Estimates, from a fitted model

Columns: ML-estimated band gap E_g [eV]; ML-estimated indentation hardness [GPa]
Rb$_2$AgCl$_2$I (Pnma, No. 62) 3.5 0.395
Eu0.07Pr1.93Te4O11 3.6 3.49
CdO$_{0.75}$S$_{0.25}$ 1.9 2.22
BiFeBrO$_2$ (I4/mmm, No. 139) 1.9 2.18
Ta$_2$K$_3$AgAs$_{12}$ 1.2 2.96
BaSc$_2$(Sb$_2$O$_7$)$_2$ 3.6 7.5
Cu1.5Zr0.5CoSiS4 1.4 4.28
Rb$_2$ZrAg$_2$S$_4$ 2.7 1.81
Rb$_2$YCu$_3$Te$_4$ 1.3 1.81
KSnN 1.4 3.48
Tl$_{0.8}$K$_{0.2}$Cr$_5$Se$_8$ 0.68 3.51
CeNbSeO$_6$ 2.8 4.61
As$_2$S$_{0.3}$Se$_{2.7}$ 1.8 0.52
TlFe$_2$O$_3$ 1.6 3.10
V$_4$Mn$_3$H$_2$O$_{14}$ 1.8 5.2
aluminum monobromide (AlBr) 2.1 1.15